# Predictions of a model fitted to DFT for known or invented materials (not first-principles results)

With ML-r2SCAN+rVV10 with HSE06 band edges, we obtain for I41md NbAs(101) on Pnma CaMnO3(010) (remark: this method failed a lab check) an n-type SBH of -0.2 eV.

With ML-r2SCAN meta-GGA, we obtain for an In₃Be/amorphous Al₂O₃ gate stack, with 7 interfacial O atoms per nm² (remark: a learned potential made the glass) an ideal work of separation with unrelaxed surfaces of 2.9 J m-2.

With ML-r2SCAN+rVV10, we obtain for Rb2LiBS3 (C2) an E_f of -1.2 eV per atom.

Calculations on amorphous Sb33Ga17S39Te11 with ML-r2SCAN+D3 (remark: a learned potential made the glass) yield a formation energy per atom of -0.3 eV per atom.